Machine-learning estimates

ML-r²SCAN+U run on Mn3Cs2O8 [P4bm, No. 100] finished: ν = 0.287
ML-r²SCAN+U run on W3CaO8 [C2, No. 5] finished: ν = 0.289